Crystal	Symmetry	Theory	Remark	Estimated electronic band gap [eV]
CsSmSi2S6	P-1	ML-evGW0	4f levels left out	4.70
AgFeHf2Li3O12Rh3	I-42m	ML-HSE06 hybrid DFT	-	2.66
BeNi7Pt32O32	R3	ML-GW (G0W0 from r2SCAN)	-	0.63
Cl4CsKNa	P2/m	ML-HSE06 hybrid DFT	-	2.86
Pb3S4Sn	Pm-3m	ML-HSE06 hybrid DFT	-	0.00
F6In2Mn	P-1	ML-HSE06+D3	-	3.65
BaNa10Sn12	I-43m	ML-HSE06 hybrid DFT	-	1.08
F5HgInOZn	Cmmm	ML-HSE06 hybrid DFT	-	2.76
C13H12CrO5	P-1	ML-HSE06 hybrid DFT	-	3.85
La2O2RuSb2Sr	C2	ML-HSE06 hybrid DFT	-	0.25
AgCdKS2	I-4m2	ML-HSE06 hybrid DFT	-	1.85
Ca8Ge5O16	Pmmm	ML-HSE06 hybrid DFT	-	3.06
GeHgNa2S4	I-4	ML-HSE06 hybrid DFT	-	2.93
GaN5NaScTh2	P3m1	ML-HSE06 hybrid DFT	-	2.08
Eu2(La4O4)2(La2O4)·4H2O	P21/c	ML-HSE06 hybrid DFT	-	2.26
trisilver phosphate (Ag3PO4)	Cmcm	ML-HSE06 hybrid DFT	-	1.88
B2Na2S7	C2/c	ML-DD-RSH-CAM with spin-orbit coupling	-	4.50
CRu2SiSm	C2/c	ML-HSE06 hybrid DFT	4f levels left out	0.00
CuSe4Te	P-1	ML-HSE06 hybrid DFT	-	0.48
Ca2S4ScY	P2/m	ML-HSE06 hybrid DFT	-	0.00
Cu2SnO3	Pmmm	ML-GW (G0W0 from r2SCAN)	-	0.44
C2CaLi2O6	R-3m	ML-HSE06 hybrid DFT	-	6.48
Cu2F7NaTl2	I4/mmm	ML-HSE06 hybrid DFT	-	2.53
Cd2F3GaH2S3	Cc	an ML model of an optimally tuned hybrid	-	3.88